Estimates from a network trained on simulations:

Q: What does ML-HSE06 + SOC give for the InGaSb (In content 50%)/In₀.₃₁₂₅Ga₀.₆₈₇₅P₀.₁₂₅Sb₀.₈₇₅ heterojunction grown on GaSb(001) (remark: this method failed a lab check)?
A: The band offset CBM(second layer) − CBM(first layer) is -0.09 eV.

Task: estimate the ML-HSE06 + SOC result for the InAs/Zn₀.₂₅Cd₀.₁₈₇₅Mg₀.₅₆₂₅S heterojunction grown on GaAs(110) (remark: this method failed a lab check).
Answer: band offset CBM(second layer) − CBM(first layer) 0.83 eV

Task: estimate the ML-HSE06 + SOC result for the GaSb/InAlAs (In content 50%) heterojunction grown on Si₀.₅Ge₀.₅(001) (remark: this method failed a lab check).
Answer: band offset CBM(second layer) − CBM(first layer) -0.07 eV

Task: estimate the ML-HSE06 + SOC result for AlAs0.875Sb0.125/ZnS0.3125Te0.6875 on GaAs(001) (remark: this method failed a lab check).
Answer: band offset CBM(second layer) − CBM(first layer) 0.26 eV

Task: estimate the ML-HSE06 + SOC result for the InGaSb (In content 18.75%)/In₀.₈₁₂₅Al₀.₁₈₇₅As₀.₉₃₇₅P₀.₀₆₂₅ heterojunction grown on GaSb(001) (remark: this method failed a lab check).
Answer: band offset CBM(second layer) − CBM(first layer) -0.54 eV

Task: estimate the ML-HSE06 + SOC result for the GaAsP (P content 18.75%)/AlAsP (P content 37.5%) heterojunction grown on GaAs(001) (remark: this method failed a lab check).
Answer: band offset CBM(second layer) − CBM(first layer) -0.19 eV

Q: What does ML-HSE06 + SOC give for the ZnS₀.₃₇₅Se₀.₃₁₂₅Te₀.₃₁₂₅/In₀.₂₅Al₀.₆₂₅Ga₀.₁₂₅As heterojunction grown on GaAs(001) (remark: this method failed a lab check)?
A: The band offset CBM(second layer) − CBM(first layer) is 0.13 eV.

Q: What does ML-HSE06 + SOC give for Ge/Hg0.6875Zn0.3125Se on Si0.90625Ge0.09375(001) (remark: this method failed a lab check)?
A: The band offset CBM(second layer) − CBM(first layer) is -0.97 eV.